# Estimates from a network trained on simulations for materials that may not exist

ML-r²SCAN run on Sr2Pt4CuSn3 (P-4m2) finished: plasmonic quality −ε1/ε2 at 633 nm = 0.46